Surrogate-model predictions

| crystal | symmetry | case | functional | result |
|---|---|---|---|---|
| wurtzite GaN | P63mc | C_N-Re_Ga pair | ML-estimated HSE06 | pair binding energy (C_N(-1) + Re_Ga(0) → C_N–Re_Ga(-1)) 0.39 eV |
| low quartz (SiO2) | - | Ga on O's site next to interstitial N | ML-HSE06 | binding energy (positive if they attract) (Fermi level at mid-gap) 3.5 eV |
| beta-Ga2O3 | C2/m | Zn on Ga's site next to interstitial C | surrogate HSE06 | binding energy in the neutral charge state 3.17 eV |
| rutile GeO2 | - | beryllium in place of one germanium atom paired with nitrogen substituting for oxygen | ML-predicted HSE06 | fixed-charge binding energy for Be_Ge(+1) + N_O(+4) → Be_Ge–N_O(+5) 3.94 eV |
| diamond-cubic Ge | - | nearest-neighbor pair of a Ti atom occupying a Ge site and Te in place of one Ge atom | ML-estimated HSE06 | complex binding energy for total charge +2 0.27 eV |
| 4H-carborundum | - | substitutional vanadium on the Si site complexed with substitutional Be on the Si site | surrogate HSE06 | binding energy of the complex for Be_Si⁻¹ + vanadium_Si⁺¹ -> (Be_Si-vanadium_Si)⁰ (energy released on pairing) 0.72 eV |
| monoclinic HfO2 | P21/c | substitutional Si on the O sublattice paired with Sr in place of one Hf atom | ML-predicted HSE06 | fixed-charge binding energy for Si_O(+6) + Sr_Hf(-2) → Si_O–Sr_Hf(+4) 3.59 eV |
| 2H-MoS2 | P63/mmc | nearest-neighbor pair of an extra, interstitial oxygen atom and phosphorus at a sulfur site | ML-HSE06 | binding energy (positive if they attract) (between neutral defects) 0.44 eV |
| ZrSiO4 | I41/amd | complex of substitutional Ga on the Si sublattice and substitutional P on the O sublattice | ML-estimated HSE06 | binding energy (positive if they attract) (Ga_Si(-1) + P_O(+3) → Ga_Si–P_O(+2)) 2.23 eV |
| zinc-blende ZnS | - | C_S-Mo_Zn complex | surrogate HSE06 | binding energy (attraction positive) for C_S(-2) + Mo_Zn(0) → C_S–Mo_Zn(-2) 0.51 eV |
| zinc-blende GaP | - | Ni on the Ga sublattice directly beside the N_P substitutional defect | ML-predicted HSE06 | stabilization energy of the pair in N_P(0) + Ni_Ga(-1) → N_P–Ni_Ga(-1) 0.17 eV |
| bulk hexagonal BN | - | one Li atom in an interstitial position in the first coordination shell of the N-on-B substitution | ML-predicted HSE06 | pair binding energy for a Fermi level at mid-gap 0.67 eV |
| silicon | - | Cu at an interstitial site with O at an interstitial site as its nearest neighbour | surrogate HSE06 | binding energy (positive if they attract) (Cu_i(+1) + O_i(0) → Cu_i–O_i(+1)) 0.28 eV |
| diamond | - | single Ge atom replacing C adjacent to one Cu atom in an interstitial position | ML-predicted HSE06 | binding energy in the neutral charge state 0.1 eV |
| InGaZnO4 | P2/m | B on Ga's site next to Mn on Ga's site, an ordered alloy | estimated HSE06 | E_B (neutral) 0.16 eV |